# Output of a DFT surrogate for known or invented materials (not first-principles results)

Compound; Space group; System; Functional; Work function [eV]
hexagonal CaCuP(101̄2) surface; #194; -; ML-r2SCAN; 3.18
tetragonal Sn₆GeSb(115) surface; #129; -; ML-r2SCAN+rVV10; 4.36
orthorhombic NaY₂Te₃(001) surface; #18; -; ML-r2SCAN; 2.91
HfV2La; Cmcm; (001) surface; ML-r2SCAN; 3.24